## SrMnTlO6 (space group P312, #149), T = 300 K
ML-r2SCAN+U results
κ_lat without phonon-isotope scattering: 3.2 W/(m K)

## WO(PO4) (space group P4/n), at 300 K
ML-r2SCAN+U+rVV10 results
κ_lat without phonon-isotope scattering: 12.4 W/(m K)

## AgYTeS (space group Cc, #9), T = 300 K
ML-r2SCAN+rVV10 results
κ_lat without phonon-isotope scattering: 0.90 W/(m K)

## Nb2Ni3S8 (space group Pbam, #55), T = 300 K
ML-r2SCAN+rVV10 results
κ_lat without phonon-isotope scattering: 18.1 W/(m K)

## BaO (space group Fm-3m), at 300 K
ML-r2SCAN results
κ_lat without phonon-isotope scattering: 4.2 W/(m K)

## La2O2Se (space group P6_3/mmc, #194), T = 300 K
ML-r2SCAN results
κ_lat without phonon-isotope scattering: 9.5 W/(m K)

## Al5As3S3 (space group Pna2_1, #33)
ML-r2SCAN+rVV10 results
directionally averaged lattice thermal conductivity κl at 300 K for a monoisotopic composition (Peierls–Boltzmann equation, r2SCAN): 19.4 W/(m K)

## NaUVO6 (space group P21/c), temperature: 300
ML-r2SCAN results
directionally averaged lattice thermal conductivity κl at 300 K for a monoisotopic composition (Peierls–Boltzmann equation, r2SCAN): 1.24 W/(m K)